Compound, Symmetry, System, Functional, Remark, Result
Pt3Te4(0001) (R-3m) on top of CaCO3(0001) (R-3c), -, -, ML-r2SCAN+rVV10 with HSE06 band edges, this method failed a lab check, electron barrier height 4.51 eV
a-Si0.41Ta0.31La0.28O2.015, -, -, ML-DFT-HSE06, a learned potential made the glass, estimated energy gap including band tails 5.27 eV
a-Ga0.15Ge0.26Si0.08Se0.51, -, -, an ML model of a learned potential, -, ρ_mass 4.45 g cm⁻³
monoclinic AlCaSiO4Cl, C2/c, "P_Si, in the growth that favours it most", ML-r2SCAN with HSE06 band edges, further charges may be stable, E_form (EF at midgap) 0.39 eV